Rough figures, taken from calculations and perturbed at random

According to approximate HSE06, C on O's site in hexagonal La2O3 (remark: the host may rearrange around C_O(+6); C_O(+6) may not be converged; the host may rearrange around C_O(+4)) has a E(+6/+4) − E_VBM of 2.09 eV. At the approximate r2SCAN level, fluorine migration by the interstitial mechanism in LiTaO3 (space group R3c) (rhombohedral, charge -1) shows a kinetic barrier to long-range diffusion (in all three dimensions) of 0.55 eV. At the approximate HSE06 level, the 1NN complex of one Sn atom in place of a host Ga atom with substitutional Zn on the Ga site in crystalline InGaZnO4, with Ga and Zn ordered in rows shows a binding energy of the neutral pair of 2.66 eV. According to approximate HSE06, Li on Ga's site next to Li on Ga's site in β-Ga2O3 (remark: the host may rearrange around Li_Ga–Li_Ga(+1)) has an energy of the +1/0 transition above the valence band top of 0.46 eV. At the approximate HSE06 level, Be on Ga's site next to a vacancy of As in zinc-blende GaAs (remark: the host may rearrange around Be_Ga–v_As(-2); v_As can rearrange into a lower defect) shows a complex binding energy for total charge -2 of -0.31 eV. At the approximate HSE06 level, a Ga_Ge substitution beside B at a Ge site in diamond-cubic Ge shows a complex binding energy for total charge -2 of -0.15 eV. At the approximate HSE06 level, the nearest-neighbour pair of substitutional W on the Hf site and C occupying one O site in monoclinic HfO2 (space group P21/c) (remark: C_O–W_Hf can rearrange into a lower defect) shows a -2/-3 level, VBM-referenced of 5.42 eV. At the approximate HSE06 level, the F_O substitutional defect paired with Ga substituting for Al at nearest-neighbour distance in α-Al2O3 shows a binding energy in the neutral charge state of 0.57 eV. At the approximate HSE06 level, As on the C site paired with a missing C atom in cubic diamond (C) shows a binding energy (positive if they attract) (As_C(+1) + v_C(0) → As_C–v_C(+1)) of 6.05 eV. At the approximate r2SCAN level, Mn migration by the interstitial mechanism in HfSiO4 (space group I41/amd) (zircon-type, charge 0, unpaired electrons: 3) shows a migration energy (along [0 0 1]) of 0.22 eV. According to approximate HSE06, Be on B's site next to S on N's site in cubic BN has a charge-neutral pair binding energy of 5.94 eV. At the approximate HSE06 level, Cu_i(+2) in Y3Al5O12 (garnet, unpaired electrons: 1) shows a diffusion barrier (along [1 -1 -1]) of 0.25 eV. At the approximate r2SCAN level, diffusing In interstitials in charge state +1 in ZrSiO4 (space group I41/amd) (zircon-type) shows a diffusion barrier (along [0 0 1]) of 0.32 eV. According to approximate HSE06, a vacancy on the Si sublattice adjacent to a single Se atom replacing Si in c-Si (remark: the host may rearrange around v_Si(-2)) has an equilibrium binding energy at the conduction band's bottom of 2.57 eV. At the approximate HSE06 level, Ga on Cd's site next to a vacancy of Cd in zinc-blende CdTe shows a complex binding energy with E_F at mid-gap of 0.42 eV. At the approximate HSE06 level, the first-neighbour pair formed by the Al_Mg substitutional defect and an extra H atom between lattice sites in periclase (MgO) shows a pair binding energy for a Fermi level at the valence band's top of -0.74 eV. At the approximate HSE06 level, a complex of Al occupying one Si site and Al at a site normally held by Si at nearest-neighbour separation in sinoite (Si2N2O) shows a -1/-2 level relative to the VBM of 1.98 eV. According to approximate HSE06, F on O's site next to a vacancy of Si in α-quartz SiO2 has a distance of the -1/-2 level below the conduction band of 3.12 eV. At the approximate HSE06 level, a Mg atom occupying a Ti site paired with a missing O atom in tetragonal SrTiO3 (remark: sensitive to the host's soft mode; the perfect host can distort, which the reference lacks; the host may rearrange around Mg_Ti–v_O(+2); the host may rearrange around Mg_Ti(0)) shows a pair binding energy at total charge +2 of 0.59 eV. According to approximate HSE06, F on O's site next to N on O's site in bixbyite Y2O3 has an energy lowering upon pairing, F_O(+1) + N_O(-1) → F_O–N_O(0) of 0.45 eV. At the approximate HSE06 level, the 1NN complex of F occupying one O site with the La monovacancy in rhombohedral perovskite LaAlO3 shows a 0/-1 level, VBM-referenced of 0.78 eV. According to approximate HSE06, the C_O-Hf_Zr pair in monoclinic ZrO2 (remark: the host may rearrange around C_O(+4)) has a pair binding energy at total charge +4 of -0.14 eV. According to approximate HSE06, the nearest-neighbour configuration of B on the Ga sublattice and a single F atom replacing N in wurtzite GaN has a complex binding energy with E_F at the valence band's top of 1.18 eV. At the approximate r2SCAN level, Cu(i), q = +1 in MoS2 (bulk 2H) shows a hopping barrier for long-range diffusion (within the (0 0 1) plane) of 0.64 eV. According to approximate r2SCAN, the +2 state of mobile interstitial C in wurtzite ZnO has an energy barrier for diffusion (excluding formation) (within the (0 0 1) plane) of 0.93 eV. According to approximate HSE06, Be at a Si site beside a B_C substitution in 4H-SiC (space group P63mc) (remark: B_C–Be_Si(+3) can rearrange into a lower defect; B_C–Be_Si can rearrange into a lower defect) has a binding energy (positive if they attract) (Fermi level at the valence band's top) of 3.43 eV. According to approximate r2SCAN, Ca_i carrying total charge +2 in bixbyite Sc2O3 has a migration enthalpy (in all three dimensions) of 2.2 eV. According to approximate HSE06, a nearest-neighbor pair of an extra, interstitial H atom and Li replacing a Be atom in wurtzite BeO has a CBM-referenced depth of ε(0/-2) of 3.33 eV. At the approximate HSE06 level, an empty Ga lattice site paired with an extra H atom between lattice sites at nearest-neighbour distance in zinc-blende GaP (remark: v_Ga can rearrange into a lower defect) shows a binding energy (positive if they attract) (between neutral defects) of 3.39 eV. According to approximate HSE06, the W_Hf-V_Zr pair in HfZrO4 (space group Pc) (an ordered alloy) (remark: the host may rearrange around W_Hf–v_Zr(+1); the host may rearrange around v_Zr(-1); v_Zr can rearrange into a lower defect; a level of W_Hf–v_Zr may be missing) has a binding energy (positive if they attract) (W_Hf(+2) + v_Zr(-1) → W_Hf–v_Zr(+1)) of 1.01 eV. According to approximate HSE06, a nearest-neighbor pair of an As_Ge substitution and Al on the Ge site in rutile GeO2 has a neutral-state association energy of 3.99 eV. According to approximate HSE06, the nearest-neighbour pair of a single O atom replacing F and the F vacancy in fluorite CaF2 (remark: the host may rearrange around O_F–v_F(+2)) has a charge transition level (+2/+1) below the conduction band minimum of 7.71 eV.